# Predictions of a model fitted to DFT for materials that may not exist

With ML-r2SCAN+rVV10, we obtain for P17H16IFO (P21) a mh* of 7 m0.